Surrogate-model predictions

{"compound": "monoclinic HfO2", "space_group": "P21/c", "system": "N_O substitutional defect and the N-on-O substitution on neighbouring sites", "method": "ML-estimated HSE06", "remark": "shallow levels aren't counted", "(+3/+2) level measured from the valence band maximum [eV]": 2.03}
{"compound": "α-Al2O3", "system": "complex of a Lu_Al substitution and substitutional zirconium on the aluminum sublattice", "method": "estimated HSE06", "remark": "shallow levels aren't counted", "0/-1 thermodynamic level (from VBM) [eV]": 6.93}
{"compound": "4H-SiC", "space_group": "P63mc", "system": "Ge substituting for C and interstitial C on neighbouring sites", "method": "ML-HSE06", "remark": "shallow levels aren't counted", "location of ε(+3/+2) above the valence band edge [eV]": 0.25}
{"compound": "wurtzite GaN", "system": "Cu interstitial beside Fe in place of one Ga atom", "method": "estimated HSE06", "remark": "shallow levels aren't counted", "thermodynamic +2/+1 level above the valence band [eV]": 0.73}
{"compound": "monoclinic ZrO2", "space_group": "P21/c", "system": "tantalum in place of one zirconium atom beside tantalum substituting for zirconium", "method": "ML-predicted HSE06", "remark": "shallow levels aren't counted", "transition level above valence band (0/-1) [eV]": 5.19}